A fitted model's guesses for materials that may not exist (not first-principles results):

With ML-DFT-r2SCAN, we obtain for CuIn3Si2 (P-3m1) an estimated bandgap energy of 0.00 eV.
Calculations on MgIn2Sn2 (P4/mbm) with ML-DFT-r2SCAN yield an estimated bandgap energy of 0.00 eV.
With ML-DFT-r2SCAN, we obtain for a NiGa35N36(100) slab (C2/c) a γ_surf of 1.77 J/m².
With ML-r²SCAN with HSE06's shift, we obtain for amorphous Ba–In–B–O (18.8 at.% Ba, 16.2 at.% In, 8.8 at.% B and 56.2 at.% O) (remark: a learned potential made the glass; this method failed a lab check) an estimated Tauc optical gap of 3.26 eV.
With ML-DFT-r2SCAN, we obtain for the Au_Cr + Cr_Au antisite pair in AuCr2S4 (Fd-3m) (charge: 0) a ΔE for site exchange of a nearby atom pair of 1.65 eV.
With ML-r²SCAN+rVV10, we obtain for the Bi(01-12)/1L-GaSe junction an unrelaxed separation energy per unit area of 0.28 J/m².
Calculations on trigonal SiTe2(0001) on a tetragonal InGaAs2(100) [zincblende (110)] substrate with ML-r²SCAN+rVV10 with HSE06 band edges (remark: this method failed a lab check) yield an n-type Schottky barrier of 0.34 eV.
Calculations on amorphous Ta51Mg33Ge16 oxide with ML-r²SCAN+rVV10 (remark: a learned potential made the glass) yield a tensile modulus of 99 GPa.
Calculations on CaSn2O3 (P21/c) (temperature: 300) with ML-r²SCAN+rVV10 yield a κ_L (avg., isotopically pure, 300 K, r2SCAN-BTE) of 5.0 W/m·K.
Calculations on a ScNaW2O8(001) slab (C2/m) (from the bulk band edges) with ML-DFT-HSE06 yield an E_vac − E_VBM of 7.40 eV.
With ML-PBEsol+SOC, we obtain for Sr2CdSn4 (C2) a resistivity ρ at 300 K of 83 micro-ohm cm.
Calculations on InxAl1−xAs (x = 0.6875)/GaAs1−xSbx (x = 0.625) grown on AlAs0.125Sb0.875(001) with ML-HSE06+SOC (remark: this method failed a lab check) yield a hole barrier from In0.6875Al0.3125As into GaAs0.375Sb0.625 of -0.56 eV.
With ML-r²SCAN with HSE06's shift, we obtain for amorphous Si–Al–B–Sr–O–N (25.6 at.% Si, 6.6 at.% Al, 6.2 at.% B, 5.7 at.% Sr, 15.7 at.% O and 40.3 at.% N) (remark: a learned potential made the glass; this method failed a lab check) an estimated Tauc optical gap of 4.57 eV.
Calculations on BaCoF6 (P1) with ML-r²SCAN+U and HSE06 yield a static dielectric constant of 8.0.
Calculations on amorphous Si–Ba–Hf–O (19.1 at.% Si, 12.4 at.% Ba, 6 at.% Hf and 62.5 at.% O) with ML-r²SCAN with HSE06's shift (remark: a learned potential made the glass; this method failed a lab check) yield an estimated Tauc optical gap of 6.10 eV.
Calculations on Ca4Ag3F12 (Cmmm) with ML-DFT-PBEsol yield a bulk modulus K of 65 GPa.
Calculations on a Ca5Pd2Sb(312) slab (I4/mcm) with ML-DFT-r2SCAN yield a r²SCAN adsorption energy of O of -2.71 eV.
Calculations on an In3RhSn(001) slab (P-1) with ML-DFT-PBEsol yield a γ_surf of 0.62 J/m².
Calculations on dilute-limit Ru incorporation in elemental rhodium with ML-DFT-r2SCAN yield an E_sol relative to the pure solute element of 0.11 eV.
Calculations on a neutral vacant selenium site (Va_Se) in Yb4Al2V2Se3 (R-3m) (Se-rich) with ML-DFT-r2SCAN yield a formation energy of 4.96 eV.
Calculations on Nb3In on β-Ga2O3(010) with ML-r²SCAN with HSE06 band edges (remark: this method failed a lab check) yield an n-type Schottky barrier of 0.36 eV.
With ML-DFT-r2SCAN, we obtain for the interface between PdPb and HfO2 (remark: a learned potential made the glass) an unrelaxed interfacial separation energy per unit area of 0.20 J/m².
With ML-r²SCAN with HSE06 band edges, we obtain for interstitial H in LaScIn6N8 (Cm) (in the growth that favours it most) (remark: further charges may be stable) a formation energy with the Fermi level at midgap of -0.12 eV.
With ML-HSE06+SOC, we obtain for InxGa1−xN (x = 0.0625)/AlxGa1−xN (x = 0.5625) grown on AlN(0001) (remark: this method failed a lab check) a hole barrier from In0.0625Ga0.9375N into Al0.5625Ga0.4375N of 0.64 eV.
With ML-r²SCAN+rVV10, we obtain for amorphous Zr69Pb31 oxide (remark: a learned potential made the glass) a density ρ of 6.35 g/cm3.
With ML-r²SCAN+rVV10, we obtain for a BiLa2O3F3(101) slab (Pnma) an E_vac − E_VBM of 5.59 eV.
With ML-DFT-r2SCAN, we obtain for a Ba3Bi2Cr2As2O5(103) slab (I4/mmm) a γ_surf of 0.65 J/m².
Calculations on an AlS3(021) slab (Cmcm) (from the bulk band edges) with ML-DFT-HSE06 yield an E_vac − E_VBM of 6.21 eV.
Calculations on antisite tantalum on the yttrium sublattice (Ta_Y) in yttrium orthotantalate (P2/c) with ML-DFT-HSE06 (remark: further charges may be stable) yield a transition level ε(1+/0) measured from the VBM of 4.83 eV.
Calculations on a vacant yttrium site (Va_Y) in Y6TeO12 (R-3) with ML-DFT-HSE06 (remark: further charges may be stable) yield a transition level ε(0/1−) measured from the VBM of 1.81 eV.
With ML-r²SCAN+rVV10 with HSE06 band edges, we obtain for Pm-3m LuMg(100) on R-3m KLaTe2(11-20), fit 2 (remark: this method failed a lab check) an n-type Schottky barrier of 0.18 eV.
Calculations on Na2Ho2NpHg6 (C2/m) with ML-DFT-r2SCAN yield a heat of formation of -0.39 eV atom⁻¹.